A fitted model's guesses for materials that may not exist:

With ML-HSE06, we obtain for triclinic Rb2TlInO4 in P-1 a predicted band gap of 2.42 eV.
With ML-r²SCAN with HSE06 band edges, we obtain for interstitial S in Ag7SbS6 in P213 (in the growth that favours it most) (remark: further charges may be stable) a formation energy with Fermi level in mid gap of 0.91 eV.
Calculations on O vacancy in CaFeTaO5 in C2/c with ML-r²SCAN with HSE06 band edges (remark: further charges may be stable) yield a transition level above valence band (0/-1) of 3.84 eV.
With ML-r²SCAN and r²SCAN+rVV10, we obtain for monoclinic Hg2AuAlS4 in C2/c an electronic permittivity of 6.79.
Calculations on interstitial Si (Si(i)) in monoclinic Sr4Si2HgN6 in P2_1/c (in the growth that favours it most) with ML-r²SCAN with HSE06 band edges (remark: further charges may be stable) yield a formation energy with Fermi level in mid gap of 5.16 eV.
Calculations on amorphous Si0.7Al0.3OxNy (N/(N+O) = 0.72) with ML-r²SCAN+rVV10 (remark: a learned potential made the glass) yield a Young's modulus of 211 GPa.
With ML-r²SCAN+rVV10, we obtain for amorphous Mo43Se57 (remark: a learned potential made the glass) a formation energy of -0.44 eV/atom.
Calculations on Na on diamond(110) with ML-r²SCAN yield an interface energy of 4.43 J/m².